According to ML-r2SCAN, hexagonal Th5N6(11-24) (space group P6_3/mcm) has an E_vac − E_F of 2.54 eV.